Surrogate-model predictions

Task: estimate the surrogate r²SCAN+rVV10 result for a film of AgYTe2(101) (P-421m) on Gd3GaO6(110) (Cmc21).
Answer: interfacial work of separation 0.62 J/m²

Q: What does surrogate r²SCAN+rVV10 give for a film of Gd2Ti2O7(110) (Fd-3m) on Sr3BiN(110) (Pm-3m)?
A: The interfacial work of separation is 1.28 J/m².

Task: estimate the surrogate r²SCAN+rVV10 result for a film of YNi2(111) (Fd-3m) on Ca(111) (Fm-3m).
Answer: interfacial work of separation 1.83 J/m²

Q: What does surrogate r²SCAN+rVV10 give for a film of Be2C(111) (Fm-3m) on AlGaN2(010) (Pmc21) [wurtzite (10-10)]?
A: The interfacial work of separation is 2.57 J/m².

Q: What does surrogate r²SCAN+rVV10 give for a film of TaSi2(10-10) (P6422) on SrHg(100) (Pm-3m)?
A: The interfacial work of separation is 2.14 J/m².

Q: What does surrogate r²SCAN+rVV10 give for a film of TbMg(100) (Pm-3m) on SrSn(010) (Cmcm)?
A: The interfacial work of separation is 1.15 J/m².

Task: estimate the surrogate r²SCAN+rVV10 result for a film of MoS2(0001) (P63/mmc) on YScO3(001) (Pnma).
Answer: interfacial work of separation 0.5 J/m²

Q: What does surrogate r²SCAN+rVV10 give for a film of La2BiO2(101) (I4/mmm) on Cs2O(0001) (R-3m) (remark: this method failed a lab check: work of separation)?
A: The interfacial work of separation is 0.29 J/m².